# Surrogate-model predictions for materials that may not exist (not simulated directly)

Compound & Symmetry & Method & Remark & Result \\
\hline
monolayer MoSe2 on Ir(111) & - & ML-r2SCAN+rVV10 & - & unrelaxed work of separation 1.24 J/m² \\
orthorhombic Ba9Gd2Te12W3O45 & Fddd & ML-r²SCAN & - & hole mass 3.9 m_e \\
cubic KMgF3(100)/orthorhombic MgB7(011) interface, lattice match 3 & - & ML-r2SCAN+rVV10 & this method failed a lab check & work of separation 0.77 J/m² \\
rhombohedral Cu2Cr3SbS8(01-12) surface & R-3m & ML-r²SCAN & - & work function 5.51 eV \\
tetragonal V2TeO6 & P42/mnm & ML-r2SCAN+U, with HSE06's ε∞ & - & static permittivity 17.6 \\
HfSiS–1L-MoSi2N4 interface & - & ML-r2SCAN+rVV10 with HSE06 band edges & this method failed a lab check & electron barrier 1.18 eV \\
Ga0.0625Al0.9375As–Al0.5In0.5P heterointerface, coherently strained to (001)-oriented In0.125Al0.0625Ga0.8125As & - & ML-HSE06 with spin–orbit coupling & this method failed a lab check & hole barrier from the first layer into the second 0.25 eV \\
amorphous (La2O3)0.351(SiO2)0.459(TiO2)0.095(HfO2)0.095 & - & ML-r2SCAN+rVV10 & a learned potential made the glass & Young's modulus 82 GPa \\